ML-r2SCAN predicts that V7Pt in R-3m has an absorption cross section per unit volume of a small sphere in water from 400 to 700 nm of 10.8 μm²/μm³.